Machine-learning estimates, not calculations

| Formula | Theory | Remark | Work of separation (WoS) [J/m²] |
|---|---|---|---|
| trigonal GeO₂(011̄1)/Ag₂O(100) junction | surrogate r2SCAN+rVV10 | - | 1.6 |
| Sr₂GeSe₄(100)/InP(110) junction | surrogate r2SCAN+rVV10 | - | 0.75 |
| TiB₂(101̄1)/ScB₂(0001) junction | surrogate r2SCAN+rVV10 | - | 4.71 |
| Pnma Pd3B(110) on P42/ncm AuBr(001) | surrogate r2SCAN+rVV10 | this method failed a lab check: work of separation | 0.72 |
| Nb₅Si₃(110)/Ni₂Ge(100) junction | surrogate r2SCAN+rVV10 | - | 4.05 |
| P63/mmc Nb2GaC(0001) on I4/mcm W2B(001) | surrogate r2SCAN+rVV10 | - | 5.71 |
| LaRu₂(111)/ScRh₃(110) junction | surrogate r2SCAN+rVV10 | - | 3.43 |
| FeNi(101)/HfH₂(101) junction | surrogate r2SCAN+rVV10 | - | 3.2 |
| R-3m KYS2(0001) on P4/nmm LaOF(101) | surrogate r2SCAN+rVV10 | - | 0.37 |
| Y₂BiO₂(103)/InGaZnO₄(112̄0) junction | surrogate r2SCAN+rVV10 | this method failed a lab check: work of separation | 1.64 |
| Fm-3m Pb(110) on P3221 SiO2(10-10) | surrogate r2SCAN+rVV10 | this method failed a lab check: work of separation | 1.63 |
| P-421c Pd4Se(100) on P63/mmc Zn(0001) | surrogate r2SCAN+rVV10 | - | 3.07 |
| ThRh₃(100)/TlInSe₂(110) junction | surrogate r2SCAN+rVV10 | this method failed a lab check: work of separation | 2.65 |
| FeNi₃(110)/Mo₅Ge₃(110) junction | surrogate r2SCAN+rVV10 | - | 4.71 |
| Y₃Ge₅(001)/Ba₂ZrO₄(001) junction | surrogate r2SCAN+rVV10 | this method failed a lab check: work of separation | 0.68 |
| HgPo(100)/CaPtO₃(011) junction | surrogate r2SCAN+rVV10 | this method failed a lab check: work of separation | 1.45 |
| Pm-3m ThRh3(100) on C2/m NbSb2(20-1) | surrogate r2SCAN+rVV10 | - | 3.5 |
| Ir(110)/TaP(101) junction | surrogate r2SCAN+rVV10 | - | 4.92 |
| Rh(100)/CrB₄(101) junction | surrogate r2SCAN+rVV10 | - | 4.76 |
| R-3m MgCN2(01-12) on R-3m CuCrO2(11-20) | surrogate r2SCAN+rVV10 | - | 1.04 |
| Fm-3m InTe(100) on P-4m2 CdZnTe2(112) [zincblende (110)] | surrogate r2SCAN+rVV10 | this method failed a lab check: work of separation | 0.34 |
| V₃Sb(111)/TaO₂(110) junction | surrogate r2SCAN+rVV10 | - | 2.9 |
| Cu₃VSe₄(100)/Cu₂ZnGeSe₄(001) junction | surrogate r2SCAN+rVV10 | - | 0.96 |
| HfRu(100)/AlSb(110) junction | surrogate r2SCAN+rVV10 | this method failed a lab check: work of separation | 3.4 |
| Y₂C₃(110)/Cu₂ZnSiTe₄(110) junction | surrogate r2SCAN+rVV10 | this method failed a lab check: work of separation | 1.96 |
| Pnma Cr3C2(001) on Im-3m Li(100) | surrogate r2SCAN+rVV10 | - | 2.06 |
| Nb₄O₅(100)/CsICl₂(112̄0) junction | surrogate r2SCAN+rVV10 | this method failed a lab check: work of separation | 1.95 |
| Hf₂Te(100)/RbO(011) junction | surrogate r2SCAN+rVV10 | this method failed a lab check: work of separation | 0.29 |
| P63/mmc Lu(10-10) on P-6m2 TaN(10-10) | surrogate r2SCAN+rVV10 | - | 3.49 |
| Pd(111)/Co₂B(101) junction | surrogate r2SCAN+rVV10 | - | 4.4 |
| TaB₂(0001)/TaNi₃(010) junction | surrogate r2SCAN+rVV10 | - | 5.6 |
| ScGe(001)/Cu₂HgGeS₄(001) junction | surrogate r2SCAN+rVV10 | this method failed a lab check: work of separation | 1.41 |